Values estimated by a neural network (not first-principles results):

When a solid solution of scandium in copper at a temperature of 750 K is calculated with ML-r²SCAN, the Gibbs free energy of grain boundary segregation is -0.79 eV.

When MoSi2 on diamond(111) is calculated with ML-r²SCAN, the interface energy per unit area is 3.80 J/m².

When 1L-MoTe₂ contacted by Zn(10-10) is calculated with ML-r2SCAN+rVV10 with HSE06 band edges (remark: this method failed a lab check), the barrier height Φ_Bn is 0.61 eV.

When MgMnMo₂O₈ (#12) is calculated with ML-r²SCAN, the hole mass is 13.3 m_e.